1. Y3Lu9Ga15CuO42 in P-1, (11-2) slab, from the bulk band edges: ML-HSE06 electron affinity 4.87 eV
2. SrNb2O3(PO4)2 in R-3c, (01-114) slab, from the bulk band edges: ML-HSE06 electron affinity 5.40 eV
3. RbCrO3Cl in P2_1/c, (10-1) slab, from the bulk band edges: ML-r2SCAN electron affinity 4.69 eV
4. cesium silver telluride CsAgTe in P4/nmm, (101) slab, from the bulk band edges: ML-HSE06 electron affinity 2.13 eV
5. Y2NiMnO6 in P21/c, (11-3) surface, from the bulk band edges: ML-r2SCAN+U electron affinity 4.19 eV
6. barium magnesium mercury telluride BaMgHg2Te4 in P2_1, (011) slab, from the bulk band edges: ML-r2SCAN electron affinity 3.87 eV
7. DyZnAsO in R-3m, (10-14) slab, from the bulk band edges: ML-HSE06 (remark: 4f levels left out) electron affinity 2.60 eV
8. Sr3GdInS6 in R-3c, (10-11) surface, from the bulk band edges: ML-HSE06 electron affinity 2.70 eV
9. iron copper oxide FeCuO3 in R-3, (01-12) slab, from the bulk band edges: ML-HSE06 electron affinity 5.33 eV
10. thallium iron selenide TlFeSe2 in Immm, (114) slab, from the bulk band edges: ML-HSE06 electron affinity 4.14 eV
11. BiSc3O6 in Ia-3, (110) surface, from the bulk band edges: ML-r2SCAN electron affinity 2.26 eV
12. sodium lutetium tungsten oxide NaLuW2O8 in P-1, (120) slab, from the bulk band edges: ML-r2SCAN electron affinity 4.05 eV